Predictions of a model fitted to DFT for known or invented materials (not simulated directly)

rhombohedral Sb2Te2S (R-3m, rhombohedral), Tm substitutional on Sb (Tm_Sb), in the growth regime where the defect forms most readily; ML-r²SCAN+rVV10 with HSE06 band edges (remark: further charges may be stable); formation energy with the Fermi level at midgap 0.48 eV